* chalcopyrite BeGeP₂, at a temperature of 300 K: ML-r²SCAN heat-capacity-weighted anharmonic linewidth-to-frequency ratio in percent 0.24
* trigonal ZnGeTeO₆ in P-31c, at a temperature of 300 K: ML-r2SCAN+U heat-capacity-weighted anharmonic linewidth-to-frequency ratio in percent 1.61
* tetragonal MgAlFeTe₄ in I-4, at a temperature of 300 K: ML-r2SCAN+rVV10 heat-capacity-weighted anharmonic linewidth-to-frequency ratio in percent 0.99
* CaNa2NiF8 in C2/c, at 300 K: ML-r²SCAN heat-capacity-weighted anharmonic linewidth-to-frequency ratio in percent 6.38
* rhombohedral Mg₆HoSc(BO₃)₆ in R-3, at a temperature of 300 K: ML-r²SCAN heat-capacity-weighted anharmonic linewidth-to-frequency ratio in percent 1.95
* monoclinic PbGe₂O₄ in P2₁/c, at a temperature of 300 K: ML-r²SCAN heat-capacity-weighted anharmonic linewidth-to-frequency ratio in percent 3.24
* orthorhombic Sr₂YAlS₅ in Cmc2₁, at a temperature of 300 K: ML-r²SCAN heat-capacity-weighted anharmonic linewidth-to-frequency ratio in percent 1.64
* monoclinic Ba₃HfCr₂O₉ in C2, at a temperature of 300 K: ML-r2SCAN+U heat-capacity-weighted anharmonic linewidth-to-frequency ratio in percent 1.96
* hexagonal Y₃TaO₇ in P6₃, at a temperature of 300 K: ML-r²SCAN heat-capacity-weighted anharmonic linewidth-to-frequency ratio in percent 3.59
* monoclinic Ba₃Ge₂P₄ in C2/c, at a temperature of 300 K: ML-r2SCAN+rVV10 heat-capacity-weighted anharmonic linewidth-to-frequency ratio in percent 2.20
* SrMn2Sb2 in P-3m1, at 300 K: ML-r2SCAN+rVV10 heat-capacity-weighted anharmonic linewidth-to-frequency ratio in percent 0.82
* triclinic ZnCdGe₂Te₂O₁₂ in P1, at a temperature of 300 K: ML-r2SCAN+U heat-capacity-weighted anharmonic linewidth-to-frequency ratio in percent 1.64